ML-r2SCAN gives a neutral Se vacancy in Tl3VSe4 (Pnma) (Se-rich) an energy of formation of 2.3 eV.
ML-r2SCAN predicts that the V_Y⁰ defect in CaYRhS₆ (P3̄1c, trigonal) (under yttrium-rich conditions) has an energy of formation of 7.9 eV.
ML-r2SCAN gives the V_Pd⁰ defect in Pd₂AuTe₃ (P3̄m1, trigonal) (under palladium-rich conditions) an energy of formation of 1.3 eV.
ML-r2SCAN predicts that the V_Ge⁰ defect in manganese monogermanide (MnGe) (P6₃/mmc, hexagonal) (under germanium-rich conditions) has an energy of formation of 2.0 eV.
ML-r2SCAN predicts that the V_Ge⁰ defect in AlGeAs (R3m, rhombohedral) (under germanium-rich conditions) has an energy of formation of 2.5 eV.
ML-r2SCAN gives the V_Te⁰ defect in ZrTe₂O₈ (Pmma, orthorhombic) (under tellurium-rich conditions) an energy of formation of 9.2 eV.
ML-r2SCAN predicts that a neutral P vacancy in AgCu5P (P4/mmm) (P-rich) has an energy of formation of 1.6 eV.
ML-r2SCAN gives the V_N⁰ defect in TiNb₄N₁₀ (P4/mmm, tetragonal) (under nitrogen-rich conditions) an energy of formation of -0.7 eV.
ML-r2SCAN predicts that the V_Al⁰ defect in WAl₃ (I4/mmm, tetragonal) (under aluminum-rich conditions) has an energy of formation of 2.0 eV.
ML-r2SCAN gives the V_Cu⁰ defect in Y₂CuHfO₆ (C2/m, monoclinic) (under copper-rich conditions) an energy of formation of 2.5 eV.
ML-r2SCAN gives the V_Mg⁰ defect in Mg₂Ni₂Al₃ (C2/m, monoclinic) (under magnesium-rich conditions) an energy of formation of 1.6 eV.
ML-r2SCAN predicts that the V_Cr⁰ defect in Gd₂CrSiO₈ (I4̄m2, tetragonal) (under chromium-rich conditions) has an energy of formation of 11.6 eV.